Approximate values from a learned model for real and hypothetical materials (not calculations)

Al in Fm-3m, dilute Fe solute; ML-r2SCAN; heat of solution from its element: -0.44 eV
cubic Rb₂KInF₆; ML-r2SCAN; static permittivity: 8.2
La3ScSn2O8 in P-1, at 300 K; ML-r2SCAN; isotopically pure lattice thermal conductivity: 2.51 W/(m K)
AgHg₃Ti₃NbO₁₂ in R3̄, (112̄0) surface plane, from the bulk band edges; ML-r2SCAN; ionization energy: 5.95 eV